Learned estimates of DFT results for known or invented materials.

Task: estimate the ML-r²SCAN+rVV10 result for Hf4BTe5 (space group C2/m).
Answer: estimated band gap 0.0 eV

Q: What does ML-r²SCAN+rVV10 give for Co2Sb3As (space group P2_1)?
A: The estimated band gap is 0.0 eV.